Surrogate-model predictions

According to ML-predicted r²SCAN+rVV10, the Co₂MnGa(100)/CaZrO₃(010) interface (remark: this method failed a lab check: work of separation) has a W_sep of 2.05 J/m2. At the ML-predicted r²SCAN+rVV10 level, the Mg(0001)/MgV₂O₆(001) interface (remark: this method failed a lab check: work of separation) shows a W_sep of 1.2 J/m2.